# Approximate values from a learned model for possibly hypothetical materials

According to ML-DD-r²SCANH with spin-orbit coupling, Hf2 La1 Na1 O6 [Imm2, no. 44] has an estimated band gap of 6.73 eV. At the ML-r²SCAN level, the (101) surface of ordered Mg0.5Hg0.5In2 [Pmma, no. 51] shows a work function of 3.95 eV. At the ML-r²SCAN level, the (010) surface of Al5 Co6 Fe1 [Cmmm, no. 65] shows a work function of 4.83 eV. According to ML-r²SCAN+U, Cl31 Mg7 Ti1 V7 [Pna21, no. 33] has a mean electron mass of 28 electron masses. At the ML-r²SCAN level, TiV4W [F-43m] shows a shear modulus of 31.4 GPa. According to ML-r²SCAN with HSE06's shift, amorphous tantalum zirconium titanium oxide (Zr/(Ta+Zr+Ti) = 0.32, Ti/(Ta+Zr+Ti) = 0.18) (remark: a learned potential made the glass; this method failed a lab check) has an estimated Tauc gap of 4.46 eV. According to ML-r²SCAN+rVV10 with HSE06 band edges, hexagonal PtSn(10-11) on top of tetragonal InGaSb2(100) [zincblende (110)], lattice match 3 (remark: this method failed a lab check) has an electron barrier of 0.03 eV. At the ML-r²SCAN level, Cu1 P2 Pt1 [Pmmn, no. 59] shows a plasma frequency of 4.69 eV. According to ML-r²SCAN, Co2 N3 Ti3 [I4/mmm, no. 139] has a plasma frequency of 3.41 eV. At the ML-r²SCAN level, N5 Nb1 Sr5 [C2/m, no. 12] shows a mean electron mass of 0.42 electron masses. At the ML-r²SCAN level, MgRu2Ir3 [P4mm] shows a resistivity at 300 K of 14.0 μΩ cm. According to ML-r²SCAN, Be3Ru on amorphous HfO2 (remark: a learned potential made the glass) has a unrelaxed work of separation of 3.53 J/m². According to ML-r²SCAN and r²SCAN+rVV10, Cd1 Mn1 O5 Si1 [C2/c, no. 15] has an electronic permittivity of 5.17. At the ML-r²SCAN level, Co1 Ga7 O28 Si8 [P1, no. 1] shows a shear modulus of 69 GPa. According to ML-r²SCAN, C18H13FO2 [P21, no. 4] has a mean electron mass of 7.4 electron masses. According to ML-HSE06 with spin–orbit coupling, the junction between SiGe (90.625% Ge) and Sn, coherently strained to (110)-oriented Si0.75Ge0.25 (remark: this method failed a lab check) has a hole barrier from the first layer into the second of -0.25 eV.